Estimated by a model fitted to DFT

{"compound": "film of V2AlC (0001) on KF (100)", "method": "ML-r²SCAN+rVV10", "remark": "this method failed a lab check: work of separation", "ideal work of separation [J/m^2]": 0.39}
{"compound": "film of HoHg (100) on Sb2Te2Se (0001)", "method": "ML-r²SCAN+rVV10", "remark": "this method failed a lab check: work of separation", "ideal work of separation [J/m^2]": 2.26}
{"compound": "film of TaB2 (0001) on Pt3Si (11-1)", "method": "ML-r²SCAN+rVV10", "ideal work of separation [J/m^2]": 5.08}
{"compound": "film of CsPbF3 (110) on AgBr (100)", "method": "ML-r²SCAN+rVV10", "ideal work of separation [J/m^2]": 0.37}
{"compound": "P21/m MoTe2(001) on I4/mcm Zr2Ni(101)", "method": "ML-r²SCAN+rVV10", "ideal work of separation [J/m^2]": 1.68}
{"compound": "film of MgF2 (100) on YF3 (010)", "method": "ML-r²SCAN+rVV10", "ideal work of separation [J/m^2]": 0.7}
{"compound": "film of Co2FeAl (100) on NiB (111)", "method": "ML-r²SCAN+rVV10", "ideal work of separation [J/m^2]": 4.68}
{"compound": "film of NbPd3 (101) on LiGa (111)", "method": "ML-r²SCAN+rVV10", "ideal work of separation [J/m^2]": 2.65}
{"compound": "film of Y2C (10-14) on GaP (110)", "method": "ML-r²SCAN+rVV10", "remark": "this method failed a lab check: work of separation", "ideal work of separation [J/m^2]": 1.67}
{"compound": "film of BaPd (010) on HfSe2 (0001)", "method": "ML-r²SCAN+rVV10", "remark": "this method failed a lab check: work of separation", "ideal work of separation [J/m^2]": 1}
{"compound": "film of LaMg (110) on InGaP2 (112) [zincblende (110)]", "method": "ML-r²SCAN+rVV10", "remark": "this method failed a lab check: work of separation", "ideal work of separation [J/m^2]": 2.23}
{"compound": "P63/mmc MnSb(10-10) on Cmc21 BaZnF4(010)", "method": "ML-r²SCAN+rVV10", "remark": "this method failed a lab check: work of separation", "ideal work of separation [J/m^2]": 0.4}
{"compound": "P63/mmc Tm(0001) on R-3m KNdS2(0001)", "method": "ML-r²SCAN+rVV10", "remark": "this method failed a lab check: work of separation", "ideal work of separation [J/m^2]": 0.38}
{"compound": "film of ThSe (100) on SnO (001)", "method": "ML-r²SCAN+rVV10", "remark": "this method failed a lab check: work of separation", "ideal work of separation [J/m^2]": 0.57}
{"compound": "film of Ni (111) on Li3As (10-11)", "method": "ML-r²SCAN+rVV10", "remark": "this method failed a lab check: work of separation", "ideal work of separation [J/m^2]": 1.71}
{"compound": "P63/mmc Zr(10-10) on I4/mcm Hf2Ge(101)", "method": "ML-r²SCAN+rVV10", "ideal work of separation [J/m^2]": 3.71}
{"compound": "film of Mo2B (001) on hexagonal MoS2 (0001)", "method": "ML-r²SCAN+rVV10", "remark": "this method failed a lab check: work of separation", "ideal work of separation [J/m^2]": 1.88}
{"compound": "P6/mmm YCu5(0001) on Fm-3m PbS(100)", "method": "ML-r²SCAN+rVV10", "remark": "this method failed a lab check: work of separation", "ideal work of separation [J/m^2]": 1.87}
{"compound": "P63/mmc Er(10-10) on Fm-3m SrF2(111)", "method": "ML-r²SCAN+rVV10", "remark": "this method failed a lab check: work of separation", "ideal work of separation [J/m^2]": 0.8}
{"compound": "Fm-3m SrS(100) on P4/nmm LaOF(001)", "method": "ML-r²SCAN+rVV10", "ideal work of separation [J/m^2]": 1.19}
{"compound": "film of InNbO4 (010) on FeAs2 (010)", "method": "ML-r²SCAN+rVV10", "ideal work of separation [J/m^2]": 0.75}
{"compound": "film of NdGaO3 (110) on AlN (11-20)", "method": "ML-r²SCAN+rVV10", "ideal work of separation [J/m^2]": 2.48}
{"compound": "film of Ti3AlC (100) on MoC (11-20)", "method": "ML-r²SCAN+rVV10", "ideal work of separation [J/m^2]": 4.19}
{"compound": "film of CdSiAs2 (101) on BaZnO2 (10-12)", "method": "ML-r²SCAN+rVV10", "ideal work of separation [J/m^2]": 1.25}